ML-DFT (r2SCAN) predicts that LiCo3B4 [Pm] has a density of 5.99 g cm⁻³.
ML-r²SCAN+rVV10 predicts that cubic Fe3O4(100)/monoclinic In2Ge2O7(010) has a d_min (film–substrate) of 1.90 Å.
ML-r²SCAN+U and HSE06 predicts that BiSnTaO6 (bismuth tin tantalum oxide) [P42nm, tetragonal] has a lattice contribution to the permittivity ε_latt of 34.6.
ML-r²SCAN+rVV10 gives Bi2 In1 Sb1 Se6 [P21, monoclinic] a valence-band separation Ev1 − Ev2 of 0.120 eV.
ML-DFT (r2SCAN) gives As4 B1 Cu1 P4 [P-43m, cubic] a predicted dE_g^dir/d ln V of 0.10 eV.
ML-DFT (r2SCAN) gives intermetallic MgPb2 [I4/mcm, tetragonal] an Im ε_inter at ħω = 0.75 eV of 66.
ML-r²SCAN+rVV10 with HSE06 band edges predicts that an orthorhombic ZnGeN2(010)/cubic La2Sn2O7(100) heterostructure has a conduction band offset (ZnGeN2 relative to La2Sn2O7) of 0.21 eV.
ML-DFT (r2SCAN) predicts that P1 S2 Sc3 [P-3m1, trigonal] has a D(EF) of 0.418 per eV per atom.
ML-DFT (r2SCAN) gives Sr2In2O5 (strontium indium oxide) [P-1, triclinic] a lattice contribution to the permittivity ε_latt of 10.4.
ML-r²SCAN+rVV10 shifted to the HSE06 gap gives H14 N4 O2 S16 [P-1, triclinic] an ideal solar cell efficiency for a 0.5 μm thick absorber with direct absorption only of 1.0 %.
ML-DFT (r2SCAN) predicts that As1 Cr4 Ga1 N2 [P-6m2, hexagonal] has a spin polarization of the density of states at the Fermi level of 18 %.
ML-DFT (r2SCAN) gives intermetallic AlNi5Rh4 [C2/m, monoclinic] a magnetic moment of 0.614 μB per atom.
ML-r²SCAN shifted to the HSE06 gap predicts that RbVAg3N3O12 [Amm2] has a refractive index at 589 nm for light polarized along c of 1.91.
ML-r²SCAN + spin-orbit coupling predicts that Cu2 Mg1 S3 Se1 Si1 [Pmn21, orthorhombic] has a spin-splitting energy ΔE (VB) of 0.10 meV.
ML-DFT (r2SCAN) predicts that As2 La2 Nb6 O17 [Pmma, orthorhombic] has a bulk modulus B of 140 GPa.
ML-DFT (r2SCAN) predicts that intermetallic SrMgGa3 [I-4m2, tetragonal] has a K/G of 1.28.
ML-DFT (r2SCAN) predicts that OsIr3Pt4Si4 (osmium iridium platinum silicide) [P-43m, cubic] has a small-sphere absorption in water over the 700–1350 nm range of 5.41 μm²/μm³.
ML-DFT (r2SCAN) predicts that AgLuO2 (silver lutetium oxide) [R-3m, rhombohedral] has a refraction index of 2.17.
ML-DFT (r2SCAN) predicts that Ac4Al3CrO12 (actinium aluminum chromium oxide) [P4/mmm, tetragonal] has a transverse wave speed cT of 3.90 km s⁻¹.
ML-DFT (r2SCAN) gives Sr8CaZr2TiCo3 [Amm2] an Im ε_inter at ħω = 1.5 eV of 17.2.
ML-r²SCAN + spin-orbit coupling predicts that C2H5N4O3PMg [C2/c, monoclinic] has a spin-splitting energy ΔE (VB) of 0.00 meV.
ML-DFT (r2SCAN) gives intermetallic Ta2Au3 [P4/nmm, tetragonal] a mean imaginary dielectric constant ε₂ due to interband transitions at wavelengths of 800 to 2500 nm of 40.0.
ML-r²SCAN+rVV10 gives cubic HfIr3(100)/orthorhombic NiSb2(101) a junction contact potential of 0.37 eV.
ML-DFT (r2SCAN) predicts that Ge2 In3 Sn2 [C2/m, monoclinic] has a formation energy per atom including spin-orbit coupling of 0.10 eV per atom.